Machine-learning estimates, not calculations

Within estimated r²SCAN+rVV10, a Pb(100) [Fm-3m]/Zr3Al3C5(0001) [P63/mmc] stack is found to have an interfacial work of separation of 1.54 J m⁻².
Within estimated r²SCAN+rVV10, the Mg(0001)/aluminium diboride-type YB2(10−11) interface (remark: this method has passed no lab check, and failed one on pairs that react) is found to have an interfacial work of separation of 1.64 J m⁻².
an Ir(111) [Fm-3m]/LaAlO3(0001) [R-3c] stack was studied in estimated r²SCAN+rVV10 (remark: this method failed a lab check: work of separation), where its interfacial work of separation equals 1.14 J m⁻².
Within estimated r²SCAN+rVV10, a Cr5B3(112) [I4/mcm]/YGe(010) [Cmcm] stack is found to have an interfacial work of separation of 3.42 J m⁻².
Within estimated r²SCAN+rVV10, P6222 NbSi2(0001) on P63/mmc Ru(10-10) is found to have an interfacial work of separation of 5.49 J m⁻².
a CuSe2(010) [Pnnm]/Re(10-11) [P63/mmc] stack was studied in estimated r²SCAN+rVV10, where its interfacial work of separation equals 3.28 J m⁻².
Within estimated r²SCAN+rVV10, a Fe(110) [Im-3m]/Ba3In2O6(001) [I4/mmm] stack (remark: this method failed a lab check: work of separation) is found to have an interfacial work of separation of 1.06 J m⁻².
a HfGe2(010) [Cmcm]/Ba3SnO(110) [Pm-3m] stack was studied in estimated r²SCAN+rVV10, where its interfacial work of separation equals 1.17 J m⁻².
Within estimated r²SCAN+rVV10, a MgCu2(100) [Fd-3m]/Ta(100) [Im-3m] stack is found to have an interfacial work of separation of 3.46 J m⁻².
a TaNi3(010) [Pmmn]/CaTi2O4(010) [Cmcm] stack was studied in estimated r²SCAN+rVV10, where its interfacial work of separation equals 2.94 J m⁻².
a BaAg2(112) [Imma]/LaMg2(100) [Fd-3m] stack was studied in estimated r²SCAN+rVV10, where its interfacial work of separation equals 1.52 J m⁻².
Within estimated r²SCAN+rVV10, the CoAl(110)/antifluorite-type Na2O(111) interface (remark: this method failed a lab check: a work of adhesion's change between two substrates) is found to have an interfacial work of separation of 0.6 J m⁻².